Rough figures, taken from calculations and perturbed at random

formula & space group & system & method & remark & result \\
\hline
HfO2 & Pca21 & Sc-on-Hf substitution immediately neighbouring Y substituting for Hf & approximate HSE06 & the host may rearrange around Sc_Hf–Y_Hf(+1); a lower state of Sc_Hf–Y_Hf(+1) may be missing; the host may rearrange around Sc_Hf(+1) & defect-pair binding energy for Sc_Hf(+1) + Y_Hf(0) → Sc_Hf–Y_Hf(+1) 0.73 eV \\
α-Ge & - & As_Ge-Sb_Ge complex & approximate HSE06 & - & binding energy for As_Ge(+1) + Sb_Ge(+1) → As_Ge–Sb_Ge(+2) -0.27 eV \\
alpha-Al2O3 & - & La_Al-La_Al pair & approximate HSE06 & - & 0/-1 level, VBM-referenced 7.89 eV \\
4H-SiC & - & complex of a Cl_C substitution and a Sc_Si substitution & approximate HSE06 & - & binding energy when E_F lies at the valence band's top 1.96 eV \\
HfZrO4 & Pc & nearest-neighbor pair of Si on the Hf site and La on the Hf site, an ordered alloy & approximate HSE06 & the host may rearrange around La_Hf–Si_Hf(+1) & transition level below conduction band (+1/0) 5.21 eV \\
wurtzite GaN & - & C_N-Ca_Ga pair & approximate HSE06 & - & thermodynamic +2/-1 level above the valence band 1.02 eV \\
wurtzite BeO & - & vacant O site immediately neighbouring the Be vacancy & approximate HSE06 & - & transition level above valence band (0/-1) 5.38 eV \\
InGaZnO4 & P2/m & extra, interstitial F atom paired with a H interstitial, an ordered alloy & approximate HSE06 & F_i–H_i(+2) is lower with its parts further apart; the host may rearrange around F_i–H_i(+2) & energy of the +2/+1 transition above the valence band top 0.36 eV \\
quartz (SiO2) & P3221 & complex of Al at a site normally held by Si and Sn on the Si sublattice at nearest-neighbour separation & approximate HSE06 & - & thermodynamic +1/0 level above the valence band 0.34 eV \\
β-Ga2O3 & C2/m & Ge-on-Ga substitution with a vacant Ga site as its nearest neighbour & approximate HSE06 & the host may rearrange around v_Ga(-2); v_Ga can rearrange into a lower defect & complex binding energy with E_F at mid-gap 1.77 eV \\
cubic BN & - & single N vacancy with O on the N sublattice as its nearest neighbour & approximate HSE06 & O_N–v_N can rearrange into a lower defect; at or just beyond a band edge in HSE06 & ε(+3/+2) above the valence band maximum -0.02 eV \\